ZnSe(001) covered by ScRu was studied in ML-r2SCAN with HSE06 band edges (remark: this method failed a lab check), where its n-type Schottky barrier height equals 0.73 eV.
Within ML-r2SCAN with HSE06 band edges, AlGaN2(0001) covered by ZrCu5 (remark: this method failed a lab check) is found to have an n-type Schottky barrier height of 1.52 eV.
Within ML-r2SCAN with HSE06 band edges, c-BN(001) covered by MoPt2Si3 (remark: this method failed a lab check) is found to have an n-type Schottky barrier height of 3.09 eV.
Within ML-r2SCAN with HSE06 band edges, H-terminated diamond(001) covered by Ir2Si (remark: this method failed a lab check) is found to have an n-type Schottky barrier height of 4.91 eV.
Within ML-r2SCAN with HSE06 band edges, MgEr on Ge(111) (remark: this method failed a lab check; 4f levels left out) is found to have an n-type Schottky barrier height of 0.41 eV.
Si(111) covered by CrP2, with interfacial B was studied in ML-r2SCAN with HSE06 band edges (remark: this method failed a lab check), where its n-type Schottky barrier height equals 0.67 eV.
Within ML-r2SCAN with HSE06 band edges, LaS on GaSb(001) (remark: this method failed a lab check) is found to have an n-type Schottky barrier height of 0.43 eV.
Within ML-r2SCAN with HSE06 band edges, RhGe on CdS(000-1) (remark: this method failed a lab check) is found to have an n-type Schottky barrier height of 0.39 eV.
Within ML-r2SCAN with HSE06 band edges, ZnO(10-10) covered by ScPd3 (remark: this method failed a lab check) is found to have an n-type Schottky barrier height of -0.26 eV.
Within ML-r2SCAN with HSE06 band edges, Si(111) covered by MoNi3 (remark: this method failed a lab check) is found to have an n-type Schottky barrier height of 0.55 eV.
diamond(111) covered by Sc3Si5 was studied in ML-r2SCAN with HSE06 band edges (remark: this method failed a lab check), where its n-type Schottky barrier height equals 4.17 eV.
Within ML-r2SCAN with HSE06 band edges, AlN(0001) covered by HfNi2Si2 (remark: this method failed a lab check) is found to have an n-type Schottky barrier height of 2.41 eV.
3C-SiC(110) covered by MgRh was studied in ML-r2SCAN with HSE06 band edges (remark: this method failed a lab check), where its n-type Schottky barrier height equals 0.74 eV.
F-terminated diamond(001) covered by Ni was studied in ML-r2SCAN with HSE06 band edges (remark: this method failed a lab check), where its n-type Schottky barrier height equals 1.54 eV.
InP(110) covered by TaMoN was studied in ML-r2SCAN with HSE06 band edges (remark: this method failed a lab check), where its n-type Schottky barrier height equals 0.27 eV.
Within ML-r2SCAN with HSE06 band edges, AlN(0001) covered by TiZn2 (remark: this method failed a lab check) is found to have an n-type Schottky barrier height of 2.53 eV.